Properties predicted by machine learning for materials that may not exist:

At the ML-r2SCAN meta-GGA level, VRh/GaN(0001̄) shows a specific interfacial energy of 0.33 J m⁻². According to ML-r2SCAN meta-GGA, Li/AlN(0001̄) has a specific interfacial energy of 1.16 J m⁻². At the ML-r2SCAN meta-GGA level, ZrOs/3C-SiC(110) shows a specific interfacial energy of 1.90 J m⁻². At the ML-r2SCAN meta-GGA level, Ca5Ge3 on Ge(110) shows a specific interfacial energy of 0.29 J m⁻². According to ML-r2SCAN meta-GGA, NbC/Cd₂SeTe(110) has a specific interfacial energy of 0.95 J m⁻². At the ML-r2SCAN meta-GGA level, VSi₂/AlN(101̄0) shows a specific interfacial energy of 2.69 J m⁻². According to ML-r2SCAN meta-GGA, SrGe on SiGe(001) has a specific interfacial energy of 0.41 J m⁻². At the ML-r2SCAN meta-GGA level, La₃In/AlN(0001) shows a specific interfacial energy of 1.11 J m⁻².